{"formula": "ScAlTeO6", "sg": "P-31c", "case": "point defect Mg_Sc", "xc": "ML-r²SCAN with HSE06 band edges", "remark": "further charges may be stable", "acceptor ionization energy (0/−1) [eV]": 1.28}
{"formula": "Li2PdO2", "sg": "Immm", "case": "point defect N_O", "xc": "ML-HSE", "remark": "further charges may be stable", "acceptor ionization energy (0/−1) [eV]": 2.10}
{"formula": "ScN", "sg": "Fm-3m", "case": "point defect N_i", "xc": "ML-r²SCAN with HSE06 band edges", "remark": "further charges may be stable", "acceptor ionization energy (0/−1) [eV]": 0.72}
{"formula": "Ba3InRhO6", "sg": "R-3c", "case": "point defect Ca_In", "xc": "ML-r²SCAN with HSE06 band edges", "remark": "further charges may be stable", "acceptor ionization energy (0/−1) [eV]": 0.88}
{"formula": "Ca2LaNbO6", "sg": "Pc", "case": "V on Nb's site", "xc": "ML-HSE", "remark": "further charges may be stable", "acceptor ionization energy (0/−1) [eV]": 2.84}
{"formula": "SrAs", "sg": "P-62m", "case": "point defect Te_As", "xc": "ML-HSE", "remark": "further charges may be stable", "acceptor ionization energy (0/−1) [eV]": 0.31}
{"formula": "BaO2", "sg": "I4/mcm", "case": "Ba vacancy", "xc": "ML-r²SCAN+rVV10 with HSE06 band edges", "remark": "further charges may be stable", "acceptor ionization energy (0/−1) [eV]": 0.69}
{"formula": "Ca5Ga2Sb6", "sg": "Pbam", "case": "point defect Mg_Sb", "xc": "ML-r²SCAN+rVV10 with HSE06 band edges", "remark": "further charges may be stable", "acceptor ionization energy (0/−1) [eV]": 0.17}
{"formula": "TiO2", "sg": "P2_1/c", "case": "point defect Al_Ti", "xc": "ML-HSE", "remark": "further charges may be stable", "acceptor ionization energy (0/−1) [eV]": 0.58}
{"formula": "CsInSb2As2", "sg": "C2", "case": "N on Sb's site", "xc": "ML-DD-RSH-CAM", "remark": "further charges may be stable", "acceptor ionization energy (0/−1) [eV]": 1.23}
{"formula": "GaS", "sg": "P6_3/mmc", "case": "point defect F_S", "xc": "ML-r²SCAN+rVV10 with HSE06 band edges", "remark": "further charges may be stable", "acceptor ionization energy (0/−1) [eV]": 1.35}
{"formula": "Ga2O3", "sg": "C2/m", "case": "Mn on Ga's site", "xc": "ML-r²SCAN with HSE06 band edges", "remark": "further charges may be stable", "acceptor ionization energy (0/−1) [eV]": 3.47}